Surrogate-model predictions

Sc2O3 (Ia-3), Sc-site Cu with an adjacent Sc vacancy [-4], bixbyite
functional: ML-r2SCAN
long-range migration barrier: 2.22 eV

litharge-type SnO, interstitial Be atom, q = +2
functional: estimated r2SCAN
migration enthalpy: 0.74 eV

3C-SiC, Fe_C-V_C pair, q = -2
functional: estimated r2SCAN
migration barrier: 4.72 eV

GeO2 (P3121), Nb in interstitial configuration in the +2 charge state, α-quartz
functional: ML-predicted r2SCAN
migration barrier: 0.91 eV